Estimates, from a fitted model

# ML-estimated enthalpy of formation ΔH_f [eV atom⁻¹]; ML-estimated bulk modulus [gigapascals]; ML-estimated total thermal conductivity [W/(m K)]
B3Eu2H13 is -0.42 27.9 2.93
FeGd2K6Br3Cl12 is -2.13 20.0 0.84
Li15Cu4 is 0.01 21.8 70
SbF5 is -2.26 14.2 2.57
Pt3Bi is -0.13 188 6.1
AlNa3N2 is -0.61 65 4.16
Cr3N is -0.36 225 9.0
Ag8TiTe6 is -0.25 42.5 0.297
CrGaTe2 (I4/mcm) is -0.41 37.4 2.22
CsF6P is -3.00 11.7 1.27
Zn3SbN is -0.05 84 3.28
MgTm4Sr is -0.05 33.2 9.1
BeCd2F6 (P42/mnm) is -2.79 73 3.12
Ho4O3N2 is -3.06 147 3.29
Li6MgI8 is -1.38 18.2 0.65
Au2Hf is -0.60 167 10.9
Cu3NiMo3O13 is -1.58 95 2.42
FeBrO is -1.25 32.6 6.9
HgSiN2 is -0.42 158 8.0
Ca2AsNaO5 is -2.61 75 2.56
PO2 is -2.17 25.5 5.0
OsP3 is -0.58 188 24.0
Cd2CaNaF7 is -2.99 73 1.35
AuSi2 is -0.03 113 16.2